A fitted model's guesses for real and hypothetical materials (not first-principles results):

Task: estimate the ML-r2SCAN+rVV10 result for monoclinic SnNSe in P21/c.
Answer: effective hole mass 0.312 m0